Surrogate-model predictions

Task: estimate the ML-r2SCAN with HSE06 band edges result for OsO2 on AlGaAs2(001) (remark: this method failed a lab check).
Answer: n-SBH 1.21 eV